- SrBi₆O₄(PO₄)₄ [P-1], Fe-on-Sr substitution: ML-DD-RSH-CAM (remark: further charges may be stable) transition level above valence band (0/-1) 4.64 eV
- KCuThSeS2 [Cmcm], Cu vacancy: ML-HSE06 (remark: further charges may be stable) transition level above valence band (0/-1) 0.22 eV
- AlAsS4 [Ibca], Fe on Al's site: ML-r2SCAN+rVV10 with HSE06 band edges (remark: further charges may be stable) transition level above valence band (0/-1) 1.79 eV
- W3MoSe8 [P-6m2], Se vacancy: ML-HSE06 (remark: further charges may be stable) transition level above valence band (0/-1) 0.97 eV
- ordered Ga₀.₅Al₀.₅As [P-4m2], Mg-on-Ga substitution: ML-r2SCAN with HSE06 band edges (remark: further charges may be stable) transition level above valence band (0/-1) 0.02 eV
- tungsten(IV) sulfide (WS₂) [P6₃/mmc], N-on-S substitution: ML-HSE06 (remark: further charges may be stable) transition level above valence band (0/-1) 0.15 eV
- Sn₃ZrO₈ [P3₂21], Al-on-Zr substitution: ML-r2SCAN with HSE06 band edges (remark: further charges may be stable) transition level above valence band (0/-1) 1.82 eV
- C₄H₉NO₃ [P2₁2₁2₁], vacancy on the H sublattice: ML-HSE06 (remark: further charges may be stable) transition level above valence band (0/-1) 3.15 eV
- Tl₂SrO₂ [P6₃mc], vacancy on the Tl sublattice: ML-r2SCAN with HSE06 band edges (remark: further charges may be stable) transition level above valence band (0/-1) 0.40 eV
- ZnSiAs2 [I-42d], B on As's site: ML-HSE06 (remark: further charges may be stable) transition level above valence band (0/-1) 0.19 eV
- TlTbZnTe3 [Cmcm], I on Te's site: ML-HSE06 (remark: further charges may be stable; 4f levels left out) transition level above valence band (0/-1) 1.66 eV
- BaZnF4 [Cmc21], K on Ba's site: ML-r2SCAN with HSE06 band edges (remark: further charges may be stable) transition level above valence band (0/-1) 1.63 eV
- aluminium nitride (AlN) [P6₃mc], N interstitial: ML-r2SCAN with HSE06 band edges (remark: further charges may be stable) transition level above valence band (0/-1) 2.92 eV
- calcium selenate (CaSeO₄) [I4₁/a], H interstitial: ML-r2SCAN with HSE06 band edges (remark: further charges may be stable) transition level above valence band (0/-1) 3.32 eV
- AgZn₃GaTe₅ [P1], antisite Ag on the Zn sublattice: ML-HSE06 (remark: further charges may be stable) transition level above valence band (0/-1) 0.05 eV
- lanthanum gallium oxide (LaGaO₃) [Pnma], Br-on-O substitution: ML-r2SCAN with HSE06 band edges (remark: further charges may be stable) transition level above valence band (0/-1) 5.11 eV
- Mg₂IrO₄ [Fddd], H interstitial: ML-r2SCAN with HSE06 band edges (remark: further charges may be stable) transition level above valence band (0/-1) 1.77 eV
- Cu₂CdSiTe₂S₂ [Fmm2], As-on-Si substitution: ML-r2SCAN with HSE06 band edges (remark: further charges may be stable) transition level above valence band (0/-1) 0.79 eV
- ZrSn [F-43m], C on Zr's site: ML-HSE06 (remark: further charges may be stable) transition level above valence band (0/-1) 0.71 eV
- AlB2P3 [Imm2], interstitial P: ML-r2SCAN with HSE06 band edges (remark: further charges may be stable) transition level above valence band (0/-1) 1.02 eV
- Sc2O3 [Pbcn], Mg on Sc's site: ML-DD-RSH-CAM (remark: further charges may be stable) transition level above valence band (0/-1) 1.64 eV
- ordered Cd₀.₈₇₅Zn₀.₁₂₅Te [F-43m], Br-on-Te substitution: ML-r2SCAN+rVV10 with HSE06 band edges (remark: further charges may be stable) transition level above valence band (0/-1) 1.74 eV
- Li6In3CuSe8 [P-1], Se vacancy: ML-r2SCAN with HSE06 band edges (remark: further charges may be stable) transition level above valence band (0/-1) 2.13 eV
- ordered Sr₀.₅Ca₀.₅Ga₂O₄ [P2₁], N-on-O substitution: ML-r2SCAN with HSE06 band edges (remark: further charges may be stable) transition level above valence band (0/-1) 2.64 eV